The following values are all machine-learning estimates of the named functional's results, rather than calculations or measurements. Some random noise has been added.

In the surrogate r2SCAN+rVV10 description of an overlayer of Ni(111) on rutile-type RuO2(100) with 7.2e14 F atoms per square centimetre at the buried interface (remark: this method has passed no lab check, and failed one on pairs that react), the relaxed work of separation (impurity left on the energetically preferred surface) is 2.46 J/m2.
Property: work of adhesion (energy per area to part the interface into relaxed surfaces, leaving the impurity where the energy is lower); system: the In(101)/Al-ended Ta2AlC(0001) (211 MAX structure) stack with 2.0e14 atoms/cm² of Cr between the layers (remark: this method has passed no lab check, and failed one on pairs that react); surrogate r2SCAN+rVV10 value: 1.95 J/m².
The surrogate r2SCAN relaxed work of separation (impurity left on the energetically preferred surface) for Re(0001) on wurtzite-type AlN(11-20) with S impurities at 1.0e15 cm⁻² trapped beneath the film (remark: not checked against measurements) is 0.3 J/m².
We report the surrogate r2SCAN work of separation after relaxation for Os(0001) bonded to B-ended TiB2(0001) (aluminium diboride structure) with N at a coverage of 1/3 ML in between (remark: not checked against measurements) as 2.1 J/m2.
The table lists the surrogate r2SCAN+rVV10 work of separation after relaxation for Pt(001)/Si3N4(0001) (β-silicon nitride structure) with 11.3 C atoms per square nanometre between film and substrate (remark: this method failed its lab check) as 3.6 J/m².
We report the surrogate r2SCAN+rVV10 relaxed interfacial work of separation for Fe(110) on α-MoB-type MoB(112) with C at 6.9 atoms per nm² trapped beneath the film (remark: this method has passed no lab check, and failed one on pairs that react) as 3.5 J/m².
